AgGaSe2 in Ibam | ML-HSEsol | ε(0) 11
cubic CaSc₂S₄ in Fd3̄m, cubic | ML-r²SCAN | ε(0) 14
cubic SrNd₂O₄ in Fd3̄m, cubic | ML-PBEsol+U | ε(0) 15
glaserite-type K₃ScV₂O₈ | ML-PBEsol | ε(0) 15
monoclinic AuGaZrO₄ in Cm, monoclinic | ML-r²SCAN | ε(0) 16
monoclinic CaMnZnP₂ in P2₁/m, monoclinic | ML-r²SCAN and r²SCAN+rVV10 | ε(0) 18
Mg2CdTe3 in Cmc21 | ML-r²SCANh | ε(0) 8
NaScSnAs2O8 in C2221 | ML-r²SCAN | ε(0) 15